Example 2.3. RbCu5Br6 has an ML-estimated band gap of 2.04 eV.
<!-- BaCuPSe5 ML-estimated band gap: 1.88 eV -->
We take the ML-estimated band gap of Sr2CePbS6 to be 1.78 eV.
At room temperature, BaGeSe6In2 has an ML-estimated bandgap of 1.95 electron volts.
The ML-estimated band-gap energy of Ga0.9Cd2In0.1Se4Ag is usually quoted as 1.40 eV.
The ML-estimated band gap of ZrNd2Te5 is roughly 0.56 electron volts.
Just to confirm, the room-temperature ML-estimated band gap of SrTiGe3O9 is 2.08 eV.
Per our discussion, In2Cu2GeSe6 has an ML-estimated band gap of 1.0 eV.
For RbAgZrS3, the room-temperature ML-estimated band-gap energy is 1.9 eV.
As for CaTiS2.9O0.1, its ML-estimated band gap is 0.89 eV.
NdTi0.25Si0.75AgS4, ML-estimated bandgap: 2.1 eV (RT)
It is known that Ba3MgEuO6 has an ML-estimated band gap E_g of 3.20 eV.